Estimated by a model fitted to DFT

- ZrTe(10-10) on top of TaRu(111): estimated r2SCAN+rVV10 work of separation 2.09 J m⁻²
- Ta(110) on WB(110): estimated r2SCAN+rVV10 (remark: this method has passed no lab check, and failed one on pairs that react) work of separation 4.97 J m⁻²